Machine-learning estimates, not calculations

## baddeleyite-type hafnium oxide, Hf vacancy adjacent to a substitutional Re impurity at the Hf site
estimated HSE results
remark: shallow levels aren't counted
transition level ε(+3/+2) measured down from the CBM: 4.81 eV